README: all listed values are machine-learned estimates of what the stated method would give and should not be cited as calculations or measurements. Some random noise has been added.

ML-predicted HSE06 | the Ru_i-Ru_Ge complex in zinc-blende SiGe (chemically ordered alloy) | binding energy (positive if they attract) (between neutral defects) | about 1.5 eV
When a monovacancy with one Be and two Mg substituted in its first shell in diamond-cubic Ge (Fd-3m) is treated with ML-predicted HSE06, the overall cluster binding energy (all species neutral, positive when more stable than the fully separated parts) is about 3.1 eV.
Our ML-predicted HSE06 estimate of the interstitial binding energy (relative to the existing neutral cluster and a distant neutral interstitial, positive if bound) for an interstitial S atom held at the vacancy-centred In3V cluster in diamond cubic silicon is about 5.05 eV.
Property: overall cluster binding energy (all species neutral, positive when more stable than the fully separated parts); system: a monovacancy with three S and one As substituted in its first shell in diamond cubic elemental silicon (Fd-3m); ML-predicted HSE06 value: 10.33 eV.
